Output of a DFT surrogate for real and hypothetical materials

Crystal; Symmetry; Method; Remark; Result
C22H40N10O8; Cm, No. 8; ML-r²SCAN+rVV10; -; electron effective mass 10.9 m₀
intermetallic Sr2Zr8Zn2Rh3; Imm2, No. 44; ML-r2SCAN; -; ΔEf -0.35 eV/atom
cubic Ca2K2O12S3; -; ML-r2SCAN; -; modulus of rigidity (G) 20.3 GPa
I4/mmm In(101) on C2/c NdNbO4(22-1); -; ML-r²SCAN+rVV10 with HSE06 band edges; "this method failed a lab check; 4f levels left out"; Schottky barrier height for electrons 1.12 eV
tetragonal In(001) on cubic InP(111)B; -; ML-r²SCAN+rVV10 with HSE06 band edges; this method failed a lab check; Schottky barrier height for electrons 0.49 eV
a-Ni0.88P0.07Ta0.05; -; ML-r2SCAN; "a learned potential made the glass; the modulus is about 15% above a fully relaxed glass's"; modulus of elasticity 128 GPa
melt-quenched amorphous Te0.86Hf0.14Ox; -; ML-r²SCAN with HSE06's shift; "a learned potential made the glass; this method failed a lab check"; predicted optical band gap Eg from the Tauc plot 3.62 eV
SrPd6P2 (strontium palladium phosphide); Pa-3, No. 205; ML-r2SCAN; -; ωp 2.48 eV